# Neural-network predictions (not simulated directly)

Compound & Symmetry & System & Theory & Remark & Result \\
\hline
BLaO2S & Cmc21, No. 36 & - & ML-r2SCAN, quasi-harmonic to first order & - & average linear CTE at room temperature (r2SCAN) 9.6 ppm/°C \\
Na2O2 & P63/mmc, No. 194 & - & ML-r2SCANh & - & ε_inf 2.37 \\
LiAgGa2O4 & Cmm2 & - & ML-TASK & - & estimated band gap 2.28 eV \\
AlCu2InIr2Zr2 & P-4m2, No. 115 & - & ML-DFT (r2SCAN) & - & compression modulus 173 GPa \\
Al5Mn2Pt & I4/mmm, No. 139 & - & ML-DFT (r2SCAN) & - & unscreened plasma frequency 4.01 eV \\
Br14S2U3Y3 & P3m1, No. 156 & at 300 K & ML-r2SCAN+rVV10 & - & kL (no isotope scattering) 0.80 W/mK \\
Al2GeO4 & Ama2, No. 40 & (211) slab, from the bulk band edges & ML-DFT (r2SCAN) & - & IP 7.10 eV \\
a-SnO2–In2O3–Ga2O3 (60.1 mol% SnO2, 25.9 mol% In2O3, 14 mol% Ga2O3) & - & - & ML-r2SCAN+rVV10 & a learned potential made the glass & Young's modulus of elasticity 120 GPa \\
amorphous Si69Zr22Y9 oxynitride with 61% N & - & - & ML-r2SCAN+rVV10 & a learned potential made the glass & Young's modulus of elasticity 156 GPa \\
SiGe channel with a Ti0.6Zr0.4O2 dielectric & - & - & ML-r2SCAN with hybrid band edges & a learned potential made the glass; this method failed a lab check & conduction band offset (insulator relative to the semiconductor) 0.72 eV \\
GaLi4Lu2Tl & R-3m, No. 166 & (01-18) slab & ML-DFT (r2SCAN) & - & E_vac − EF 3.44 eV \\
AlAsP (P fraction 0.9375)/In0.0625Al0.9375As0.9375P0.0625 heterojunction on a (001) Ge substrate & - & - & ML-HSE06 + SOC & this method failed a lab check & electron barrier from the first layer into the second layer 0.45 eV \\
Ti5Co4Ir & P4/mmm & (112) surface & ML-DFT (r2SCAN) & - & E_vac − EF 4.00 eV \\
Ta4Te2O15 & I-4m2 & (101) surface, from the bulk band edges & ML-hybrid DFT (HSE06) & - & IP 7.71 eV \\
Cd2OSe & Pmn21, No. 31 & - & ML-PBEsol+U & - & static εr 13.1 \\
a-Sb5Se45S50 (at.%) & - & - & an ML model of a learned potential & - & mass density 3.22 g/cm3 \\
Pa-3 MgTe2 (110) covered by Fd-3m La2Zr2O7 (110) & - & - & ML-r2SCAN+rVV10 & this method failed a lab check & work of separation per unit area 0.64 J/m² \\
C9Cs & P63/mmc, No. 194 & (0001) slab & ML-RPBE & - & energy of hydrogen adsorption with the revised Perdew–Burke–Ernzerhof (RPBE) functional 0.28 eV \\
Al4Cr9Ti3 & Pm, No. 6 & (001) slab & an ML model of the study of adsorption in HSE06 (starting from r2SCAN's structures) & - & energy of hydrogen adsorption with the Heyd–Scuseria–Ernzerhof (HSE06) functional -0.91 eV \\
Zr in Pt at 500 K & - & - & ML-DFT (r2SCAN) & - & ΔG_seg at grain boundaries -0.21 eV \\
Ag2Cd3Cl14Ga2PbRb2 & P-1, No. 2 & - & ML-r2SCAN+rVV10 & - & valence-band hole effective mass 2.62 m_e \\
Ba3Na2O9Se & P-1, No. 2 & - & ML-DFT (r2SCAN) & - & ε∞ (r2SCAN) 3.33 \\
a-Si0.48Y0.3B0.22O1.265N0.316 & - & - & ML-DFT (r2SCAN) & a learned potential made the glass & static dielectric constant 9.0 \\
BiLi5O & P21, No. 4 & (10-2) slab, from the bulk band edges & ML-DFT (r2SCAN) & - & IP 3.18 eV \\